Estimates from a network trained on simulations for real and hypothetical materials.

| Formula | Symmetry | Method | Elastic constant (C12) [GPa] |
|---|---|---|---|
| La8Ni3AgPt3 | Cmcm | ML-r2SCAN | 44 |
| orthorhombic Ga2Cu2Sn2P4Se13 | #65 | ML-r2SCAN+rVV10 | 19 |
| Mn2SiWF12 | R-3 | ML-r2SCAN+U | 0 |
| hexagonal TiMn6Sn6 | #191 | ML-r2SCAN | 29 |
| monoclinic La2Mg2In | #12 | ML-r2SCAN | 27 |
| monoclinic La3Sn2As10 | #8 | ML-r2SCAN | 39 |
| monoclinic Y4Mn4Nb2SiSe14O | #10 | ML-r2SCAN+rVV10 | 36 |
| trigonal SrMnIrO6 | #149 | ML-r2SCAN+U | 107 |